Predictions of a model fitted to DFT for real and hypothetical materials (not first-principles results)

According to ML-DFT (r2SCAN), Si₀.₅₅Al₀.₄₅OxNy glass (N/(N+O) = 0.08) (remark: a learned potential made the glass) has a formation energy of -2.81 eV/atom. According to ML-r2SCAN+D3, Se₆₁As₂₄Ga₁₅ glass (remark: a learned potential made the glass) has a formation energy of -0.22 eV/atom. According to ML-DFT (r2SCAN), Ga₀.₈₁Y₀.₁₉OxNy glass (N/(N+O) = 0.4) (remark: a learned potential made the glass) has a formation energy of -1.83 eV/atom. According to ML-DFT (r2SCAN), amorphous As52Sc48 oxynitride with 26% N (remark: a learned potential made the glass) has a formation energy of -2.24 eV/atom. According to ML-DFT (r2SCAN), Si₀.₈₇Mg₀.₁₃OxNy glass (N/(N+O) = 0.17) (remark: a learned potential made the glass) has a formation energy of -2.53 eV/atom. At the ML-DFT (r2SCAN) level, Al₂O₃-SiO₂-Ta₂O₅ glass (28.5 mol% Al₂O₃ and 17.5 mol% Ta₂O₅, balance SiO₂) (remark: a learned potential made the glass) shows a formation energy of -2.98 eV/atom. According to ML-r2SCAN+D3, Se₅₄As₄₆ glass (remark: a learned potential made the glass) has a formation energy of -0.01 eV/atom. At the ML-DFT (r2SCAN) level, Y₀.₅₆Si₀.₃₈Sc₀.₀₆OxNy glass (N/(N+O) = 0.27) (remark: a learned potential made the glass) shows a formation energy of -2.92 eV/atom. At the ML-DFT (r2SCAN) level, SiO₂-TiO₂-Al₂O₃ glass (32.7 mol% TiO₂ and 17 mol% Al₂O₃, balance SiO₂) (remark: a learned potential made the glass) shows a formation energy of -3.00 eV/atom. According to ML-r2SCAN+D3, S₇₄Se₁₆Ga₆Si₄ glass (remark: a learned potential made the glass) has a formation energy of -0.08 eV/atom. According to ML-DFT (r2SCAN), Si₀.₆₇Sc₀.₂₂Y₀.₁₁OxNy glass (N/(N+O) = 0.11) (remark: a learned potential made the glass) has a formation energy of -2.93 eV/atom. At the ML-r2SCAN+D3 level, Te₄₆As₂₅Se₂₂Sb₇ glass (remark: a learned potential made the glass) shows a formation energy of 0.05 eV/atom. According to ML-r2SCAN+D3, Se₃₉Ge₃₄Si₁₈Sb₉ glass (remark: a learned potential made the glass) has a formation energy of -0.08 eV/atom. At the ML-DFT (r2SCAN) level, MgO-SiO₂-TiO₂ glass (43 mol% SiO₂ and 9 mol% TiO₂, balance MgO) (remark: a learned potential made the glass) shows a formation energy of -2.95 eV/atom. According to ML-DFT (r2SCAN), Y₂O₃-SiO₂-Ta₂O₅ glass (28.4 mol% Y₂O₃ and 20.9 mol% Ta₂O₅, balance SiO₂) (remark: a learned potential made the glass) has a formation energy of -3.26 eV/atom. At the ML-r2SCAN+D3 level, Te₄₂Ge₃₄Ga₁₄Si₁₀ glass (remark: a learned potential made the glass) shows a formation energy of -0.02 eV/atom. At the ML-DFT (r2SCAN) level, Ge₀.₆₈Al₀.₃₂OxNy glass (N/(N+O) = 0.37) (remark: a learned potential made the glass) shows a formation energy of -1.78 eV/atom. According to ML-r2SCAN+D3, Ge₅₆As₂₂Se₂₂ glass (remark: a learned potential made the glass) has a formation energy of -0.02 eV/atom. At the ML-DFT (r2SCAN) level, amorphous Al51Si49 oxide (remark: a learned potential made the glass) shows a formation energy of -3.00 eV/atom. According to ML-DFT (r2SCAN), SiO₂-Al₂O₃-Sc₂O₃ glass (23.1 mol% Al₂O₃ and 12.9 mol% Sc₂O₃, balance SiO₂) (remark: a learned potential made the glass) has a formation energy of -3.11 eV/atom. At the ML-DFT (r2SCAN) level, Sc₀.₆Al₀.₄O₁.₅ glass (remark: a learned potential made the glass) shows a formation energy of -3.39 eV/atom. According to ML-r2SCAN+D3, Ga₆₇Ge₁₇Si₁₆ glass (remark: a learned potential made the glass) has a formation energy of -0.42 eV/atom. According to ML-DFT (r2SCAN), Al₂O₃/Ta₂O₅-doped SiO₂ glass (9.5 mol% Al₂O₃ and 9.5 mol% Ta₂O₅) (remark: a learned potential made the glass) has a formation energy of -2.94 eV/atom. According to ML-r2SCAN+D3, Te₆₃Sb₂₀Si₁₇ glass (remark: a learned potential made the glass) has a formation energy of 0.00 eV/atom.